Estimates, from a fitted model

# ML-estimated coefficient of thermal conductivity [W/(m K)]; ML-estimated atomic volume [Å³]; ML-estimated elastic modulus [GPa]
K4V2CuO8 [#62]: 1.6 16.12 52
VFe2Pd: 18 12.92 200
Te2Mo0.37W0.63: 7.0 25.4 54
Cs2LiBiF6: 0.64 18.27 43
AlGa5Se8: 1.5 24.5 58
BaCr2Se2O11 [#36]: 2.2 13.89 80
Er2NiO4: 3.1 11.90 190
BaAg2Se2: 0.64 25.9 48
ScAgSe2: 1.1 22.1 63
Si3RuP4: 12 16.55 210
Cr5IO7: 5.5 12.24 160
NdFe3S6 [#11]: 2.7 19.19 75
La3GeAgS7: 1.0 23.0 80
Hg0.71Cd0.29O: 2.8 15.51 42
KBiN4O12 [#14]: 1.1 13.84 30
Mg3BaO4: 4.5 12.65 170
RuS1.764Se0.196: 13 15.00 300
Ca3Ga4N6: 6.8 13.12 190